Neural-network predictions for possibly hypothetical materials:

When NaScSi2O6 [C2/c] (at 300 K) is calculated with ML-DFT (r2SCAN), the constant-volume volumetric heat capacity ρc_v is 2.43 MJ/(m³ K).

We ran ML-DFT (r2SCAN) on Y4Zr3GaIrRu5 [Pnnm] and found that its DOS at EF is 0.362 per eV per atom.